Task: estimate the ML-r2SCAN+U result for Ni6TcO8 in Fm-3m, #225.
Answer: vibrational contribution to the free energy at 600 K -45 meV/atom

Q: What does ML-r2SCAN give for Sc4PTeSe2 in P2/m?
A: The imaginary part of the interband dielectric function at 1 eV is 11.2.

Q: What does ML-r2SCAN+rVV10 give for amorphous In66Zn21Co13 oxide (remark: a learned potential made the glass)?
A: The average cation CN is 5.23.

Q: What does ML-r2SCAN give for LaAu4Ta2 in Cmmm, #65 (remark: probably metallic, and in good metals electrons carry most of the heat)?
A: The amorphous limit of the lattice thermal conductivity is 0.508 W/(m·K).